Output of a DFT surrogate for possibly hypothetical materials.

When Pr2USe5 [Pnma] is calculated with ML-r²SCAN+rVV10 shifted to the HSE06 gap, the optical anisotropy Δn (589 nm) is 0.3.

We ran ML-r²SCAN shifted to the HSE06 gap on K2SrZn2H8 [R-3m] and found that its E_onset (direct absorption, α = 1/μm) is 5.3 eV.

We ran ML-r²SCAN on hexagonal terbium nickel carbide Tb₄Ni₁₃C₄ [P-62m] and found that its Drude plasma energy (maximum over directions) is 2.3 eV.

We ran ML-r²SCAN on orthorhombic Ba-Au compound Ba₂Au [Pbca] and found that its small-sphere absorption in water over the 700–1350 nm range is 7.0 μm²/μm³.

When LaCo3In2 [I4/mmm] is calculated with ML-r²SCAN, the E_coh per atom is 3.9 eV per atom.

When RhPd2Ge4 [Pm] is calculated with ML-r²SCAN, the reflectivity (550 nm) is 53 %.

When monoclinic yttrium scandium gallium carbide Y₂ScGaC [P2₁] is calculated with ML-r²SCAN, the C44 is 61 GPa.

We ran ML-r²SCAN on CaCd2N2 [P-3m1] and found that its vibrational free energy at 1000 K is -331 meV per atom.

When Ni2MnGa [Fm-3m] is calculated with ML-r²SCAN, the Re(ε) at 633 nm is -1.

We ran ML-r²SCAN on HP-ErAgSn and found that its reflectivity (650 nm) is 49 %.

We ran ML-r²SCAN on rhombohedral calcium copper silicide CaCuSi₂ [R-3m] and found that its ΔHf (incl. SOC) is -0.4 eV per atom.

When monoclinic cesium yttrium plutonium telluride Cs₂YPuTe₄ [P2/m] is calculated with ML-r²SCAN+rVV10, the energy separation to the next valence band of the same spin is 0.13 eV.